Surrogate-model predictions (not simulated directly).

Compound, Symmetry, Case, Functional, Remark, Result
VSi2 on GaN(10-10), -, -, ML-r2SCAN with HSE06 band edges, this method failed a lab check, electron injection barrier 0.7 eV
Cu5Au6, I4/mmm, (001) surface, ML-RPBE, -, hydrogen adsorption energy calculated with the RPBE functional 0.3 eV
β-Al0.75Ga1.25O3/β-Al0.5In0.25Ga1.25O3 on β-Ga2O3(−201), -, -, an ML model of a dielectric-dependent hybrid with spin–orbit coupling, this method failed a lab check, valence band discontinuity ΔEv (positive if higher in β-Al0.75Ga1.25O3) -0.3 eV
stack of two LiSnAsO3F(OH) monolayers, -, -, ML-r2SCAN+rVV10, this method failed a lab check, work of adhesion (Wad) 0.52 J/m²
Si0.58Y0.42O0.99N0.53 glass, -, -, ML-HSE06, a learned potential made the glass, predicted gap with tail states 4.4 eV
cubic Sr-Ni-Ta compound Sr3Ni4Ta4, I-43m, -, ML-r2SCAN, -, heat of formation 0.0 eV per atom
orthorhombic Al2GaFe4Cu4Re, Pmm2, -, ML-r2SCAN, -, predicted band gap 0.0 eV
P63/mmc SrCuAs(10-10) on R-3m PdCoO2(0001), -, -, ML-r2SCAN+rVV10, this method failed a lab check, ideal work of separation (W_sep) 3.0 J/m²
LaZn3As3, P63/m, interstitial H, "an ML model of the study of a defect (r2SCAN, against HSE06's band edges)", further charges may be stable, "energy of formation of the defect with the Fermi energy at the gap centre, in the growth limit that favours it 1.3 eV"
triclinic VSiGeSbO8, P-1, -, ML-r2SCAN+U, -, hole mass 7 mₑ
SnO(001) [P4/nmm]/HfZrO4(10-2) [P21] [ferroelectric hafnia (210)] heterojunction, -, -, ML-r2SCAN+rVV10 with HSE06 band edges, -, valence band discontinuity ΔEv (positive if higher in SnO) 3.0 eV
orthorhombic CaCN2(011), Pnnm, -, ML-r2SCAN, -, E_surf 0.5 J/m²
Fe90N10 glass (density 2.433 g/cm³), -, -, ML-r2SCAN+rVV10, a learned potential made the glass, elastic modulus (E) 188 GPa
PtGe2 on AlN(0001), -, -, ML-r2SCAN, -, areal energy density of the interface 1.8 J/m²
tetragonal SrMg2GeSi(100), I4mm, -, ML-RPBE, -, oxygen adsorption energy calculated with the RPBE functional -1.6 eV
stack of two Pd5AlI2 monolayers, -, -, ML-r2SCAN+rVV10, this method failed a lab check, work of adhesion (Wad) 0.39 J/m²
In0.3125Ga0.6875As0.375P0.625/Al0.1875Ga0.8125As0.6875P0.3125 heterojunction grown on GaAs(110), -, -, ML-HSE06 with spin–orbit coupling, this method failed a lab check, conduction band discontinuity ΔEc (positive if higher in Al0.1875Ga0.8125As0.6875P0.3125) 0.2 eV
orthorhombic Sc3GeS2, Amm2, -, ML-r2SCAN, -, shear modulus G 64 GPa
RbUSe3I, P21/m, -, ML-HSE06, -, predicted band gap 1.4 eV
β-AlInxGa1−xO3 (x = 0.5)/β-AlGaO3 heterojunction grown on β-AlIn0.25Ga0.75O3(001), -, -, an ML model of a dielectric-dependent hybrid with spin–orbit coupling, this method failed a lab check, conduction band discontinuity ΔEc (positive if higher in β-AlGaO3) 0.8 eV
Co28Si18N54 glass (at.%), -, -, ML-r2SCAN, a learned potential made the glass, ΔEf -0.3 eV per atom
orthorhombic Ho3As2Se, Immm, -, ML-r2SCAN, -, compression modulus 87 GPa
cubic ScPtAs (scandium platinum arsenide), F-43m, -, ML-HSE06, -, predicted band gap 0.3 eV
orthorhombic CuNbS3 (copper niobium sulfide), Pnma, Ti-on-Nb substitution, ML-r2SCAN with HSE06 band edges, further charges may be stable, (-1/0) acceptor level above the valence band 0.1 eV